Rough figures, taken from calculations and perturbed at random

alpha-Al2O3, C-on-O substitution in the first coordination shell of one Y atom in place of a host Al atom
functional: approximate HSE06
remark: the host may rearrange around C_O–Y_Al(+2)
transition level below conduction band (+2/+1): 4.93 eV

β-Ga2O3 (C2/m), complex of Li at an interstitial site and one C atom in place of a host O atom at nearest-neighbour separation
functional: approximate HSE06
remark: C_O–Li_i(+5) may not be converged; the host may rearrange around C_O–Li_i(+4); the host may rearrange around C_O–Li_i(+5)
distance of the +5/+4 level below the conduction band: 2.67 eV

B1 MgO, single Sc atom replacing Mg paired with B at a site normally held by Mg at nearest-neighbour distance
functional: approximate HSE06
remark: B_Mg–Sc_Mg(-2) has rearranged away from the named sites
-1/-2 thermodynamic level below the CBM: 0.32 eV